ML-HSE06+SOC predicts that HgS/ZnSe0.8125Te0.1875 on GaAs(110) (remark: this method failed a lab check) has a conduction-band offset (ZnSe₀.₈₁₂₅Te₀.₁₈₇₅ minus HgS) of 1.5 eV.
ML-r2SCAN meta-GGA predicts that Co₈LaCaC₂ (space group P6/mmm) has an incompressibility of 149 GPa.
ML-r2SCAN meta-GGA gives HfK₂F₆ (space group P6₃mc) a shear modulus μ of 16 GPa.
ML-r2SCAN+rVV10 predicts that a Bi₂Mg₂Ba₂O(001) slab (space group I4/mmm) (from the bulk band edges) has an ionization potential of 2.5 eV.
ML-r2SCAN meta-GGA predicts that AlCaAtO₆ (space group P3̄1c) has a conduction-band effective mass of 0.9 m₀.
ML-r2SCAN meta-GGA gives amorphous SiO2/HfO2 with an oxide layer of 50% Ba and 50% Pa (remark: a learned potential made the glass; this method failed a lab check; the HfO2 is largely crystalline) a V_th shift of -0.69 V.
ML-r2SCAN meta-GGA gives V₃TiC₂Sb₂ (space group P3m1) a shear modulus μ of 66 GPa.
ML-r2SCAN+rVV10 predicts that SnRbI₃ (space group P4/mbm) has a valence-band hole effective mass of 0.12 m₀.
ML-r2SCAN meta-GGA predicts that CaCGa₂O₆ (space group R3̄) has a predicted band gap of 4.5 eV.
ML-r2SCAN meta-GGA gives Lu2Te4O11 (space group C2/c) an incompressibility of 63 GPa.
ML-r2SCAN meta-GGA predicts that Hf2ScRh2Au8 (space group R-3m) has a ΔE_f of -0.5 eV/atom.
ML-r2SCAN meta-GGA gives Zn₃MgSi₃GeN₈ (space group Pna2₁) (absolute temperature 300 K) a κ_L (isotopically pure) of 44 W/m·K.
ML-r2SCAN with hybrid band edges predicts that P₀.₇Ca₀.₃O₂.₀₅/GaN (remark: a learned potential made the glass; this method failed a lab check) has a conduction band discontinuity (P₀.₇Ca₀.₃O₂.₀₅ relative to GaN) of 4.2 eV.
ML-r2SCAN with HSE06 band edges gives sulfur incorporated on the phosphorus sublattice (S_P) in RuAsP (space group P2₁/c) (remark: further charges may be stable) a (+/0) defect level above the top of the valence band of 1.0 eV.
ML-HSE06 hybrid DFT predicts that Pd₁₂Sn₁₂Nb (space group P3m1) has a predicted band gap of 0.0 eV.
ML-r2SCAN meta-GGA gives Dy15SbO24 (space group P21) (at 300 K) a κ_L (isotopically pure) of 3.2 W/m·K.
ML-r2SCAN+rVV10 predicts that CuSe₂ (space group Pnma) has a predicted band gap of 0.0 eV.
ML-r2SCAN meta-GGA predicts that an AuHf gate electrode on ZrO₂ (remark: a learned potential made the glass; this method failed a lab check) has an effective metal work function of 3.7 eV.
ML-r2SCAN meta-GGA gives a Pd₄MgLaSb₂(0001) slab (space group R3̄m) a WF of 2.3 eV.
ML-r2SCAN meta-GGA gives ZnAu₄Mg₂Ge (space group R3̄m) a predicted band gap of 0.0 eV.
ML-r2SCAN with HSE06 band edges predicts that a hydrogen vacancy defect (Vac_H) in Mg₂LaRb₂H₉ (space group P2₁/c) (remark: further charges may be stable) has a (0/-) defect level above the top of the valence band of 3.7 eV.
ML-r2SCAN meta-GGA predicts that TaTi2Cr6Ga3W4 (space group Cmcm) has an incompressibility of 180 GPa.
ML-r2SCAN meta-GGA gives Ag₇Y₂Br₇Cl₂O₂ (space group I4/mmm) (absolute temperature 300 K) a κ_L (isotopically pure) of 0.4 W/m·K.
ML-r2SCAN with HSE06 band edges gives Ba on Rb's site in RbTaO3 (space group C2/m) (in the growth that favours it most) (remark: further charges may be stable) a defect formation energy with E_F halfway between the VBM and CBM of -1.2 eV.
ML-r2SCAN+rVV10 predicts that the (101) surface of MgSnP2 (space group P41212) (from the bulk band edges) has an ionization potential of 5.3 eV.
ML-r2SCAN+rVV10 gives Ga₂Si₁₁Ge₂P₁₄ (space group P2₁/c) a valence-band hole effective mass of 0.7 m₀.
ML-RPBE predicts that an AlCr₂Ge₃(001) slab (space group P4mm) has an E_ads(H) from RPBE of -0.1 eV.
ML-r2SCAN+U+rVV10 predicts that the (100) surface of PbSbS2Br (space group C2/m) has a surface formation energy of 0.3 J/m^2.
ML-r2SCAN+rVV10 with HSE06 band edges gives monolayer PdS₂ in contact with Cu (100) (remark: this method failed a lab check) an n-SBH of 0.6 eV.
ML-r2SCAN meta-GGA predicts that a neutral Sr vacancy in SrSi7N10 (space group Pc) (Sr-rich) has an energy of formation of 8.1 eV.
ML-r2SCAN+rVV10 predicts that CuSbTe₂ (space group P3m1) has an average lattice thermal conductivity κ_L at 300 K without isotope scattering (Boltzmann transport equation, r2SCAN) of 1.5 W/m·K.
ML-r2SCAN+rVV10 gives YCdTe₂I (space group R3̄m) a predicted band gap of 1.6 eV.